# Values estimated by a neural network for materials that may not exist (not calculations)

We ran an ML model of a dielectric-dependent hybrid + SOC on K0.5Ag0.5NbO3/PbSnO3 on BiAl0.75Lu0.25O3(001) (remark: this method failed a lab check) and found that its hole barrier from the first layer into the second is -0.05 eV.

We ran ML-HSE06 + SOC on Zn0.1875Cd0.8125Se/AlSb on InP(001) (remark: this method failed a lab check) and found that its hole barrier from the first layer into the second is -1.34 eV.

When Fe0.54B0.19Co0.14Si0.13 glass is calculated with ML-r²SCAN (remark: a learned potential made the glass), the formation energy is -0.06 eV/atom.

We ran ML-r²SCAN on AgTaWO6 (space group P6_3/m) and found that its hole mass is 2.96 m_e.

We ran ML-r²SCAN on Ta6Al5 (space group P-1) and found that its plasma frequency is 2.60 eV.

When the orthorhombic BaCO3 (101)/cubic Xe (100) heterointerface is calculated with ML-r²SCAN+rVV10 with HSE06 band edges, the valence offset (film less substrate) is 1.71 eV.

We ran an ML model of a dielectric-dependent hybrid + SOC on the junction between LaInO3 and BaxPb1−xSnO3 (x = 0.5), pseudomorphic on CaZrO3(001) (remark: this method failed a lab check) and found that its hole barrier from the first layer into the second is 0.21 eV.

We ran ML-r²SCAN on a Lu3Pb electrode on a-Al2O3 (remark: a learned potential made the glass; this method failed a lab check) and found that its effective work function is 3.38 eV.